# Values estimated by a neural network (not first-principles results)

ordered Hf<sub>0.2</sub>Zr<sub>0.8</sub>Ru (No. 123)
functional: ML-r²SCAN
formation enthalpy: -0.76 eV per atom

YLi<sub>3</sub>B<sub>2</sub>N<sub>4</sub> (No. 13)
functional: ML-r²SCAN
formation enthalpy: -1.21 eV per atom

Br2Hf2O5 (P2/m)
functional: ML-r²SCAN
formation enthalpy: -2.41 eV per atom

Co<sub>5</sub>GePt<sub>2</sub> (No. 55)
functional: ML-r²SCAN
formation enthalpy: -0.08 eV per atom